A fitted model's guesses for materials that may not exist (not calculations).

Crystal; Space group; Case; Theory; Remark; Result
Cu2ZnPSe2S2; Fmm2; -; ML-r2SCAN; without LO-TO splitting; ω_max(Γ) 435 cm⁻¹
TaRu3(211); Fm-3m, #225; -; ML-r2SCAN; -; γ_surf 2.7 J/m2
I4/mmm K2HgO2(001) grown on Cm AlGa3N4(010) [wurtzite (11-20)]; -; -; ML-r2SCAN+rVV10 with HSE06 band edges; -; VBO (K2HgO2 − AlGa3N4) -1.0 eV
a-Ti2Ho2O7 deposited on Si; -; -; ML-r2SCAN with hybrid band edges, after melting in r2SCAN; "this method failed a lab check; 4f levels left out"; CBO (Ti2Ho2O7 − Si) 0.8 eV
Sr2LiTb4BePS12(021); C2, #5; -; ML-r2SCAN+rVV10; 4f levels left out; ionization potential 5.4 eV
CaNbF6(100); Fm-3m, #225; from the bulk band edges; ML-HSE06; -; ionization potential 5.7 eV
junction between LaYO3 and Na0.5Ag0.5Nb0.25Sb0.75O3, pseudomorphic on LaScO3(001); -; -; an ML model of a dielectric-dependent hybrid + SOC; this method failed a lab check; VBO (LaYO3 − Na0.5Ag0.5Nb0.25Sb0.75O3) -0.4 eV
MgBeP20S5; P-1, #2; S_Mg center; ML-DD-RSH-CAM; further charges may be stable; E(+/0) - E_VBM 0.5 eV